Surrogate-model predictions for known or invented materials

ML-DD-r²SCANH with spin-orbit coupling gives SnLa₂O₅ (space group C2/c) an estimated E_gap of 5.64 eV. ML-G0W0 with spin-orbit coupling predicts that Al₂AgNa₅F₁₂ (space group R3) has an estimated E_gap of 8.09 eV. ML-HSE predicts that BeY₆Br₁₂ (space group R3̄) has an estimated E_gap of 0.74 eV. ML-HSE gives Cs2KAmI6 (space group Fm-3m) an estimated E_gap of 1.82 eV.